Surrogate-model predictions

cubic Sc2O3, La-on-Sc substitution paired with C at a site normally held by O at nearest-neighbour distance by ML-HSE06 -> association energy for C_O(+1) + La_Sc(0) → C_O–La_Sc(+1) 0.55 eV
bixbyite In2O3 (Ia-3), vacancy of In next to interstitial vanadium (V, which isn't a vacancy) by ML-predicted HSE06 -> binding energy Eb (V_In^× + vanadium_i^••• -> (V_In-vanadium_i)^•••, isolated defects minus complex) 2.03 eV
zinc-blende ZnTe, Br_Te-Y_Zn complex by ML-estimated HSE06 -> binding energy of the 0 complex 0.93 eV
β-Si3N4 (P63/m), Ca on Si's site next to Hf on Si's site by surrogate HSE06 -> energy released by the reaction Ca_Si(+1) + Hf_Si(0) → Ca_Si–Hf_Si(+1) 0.47 eV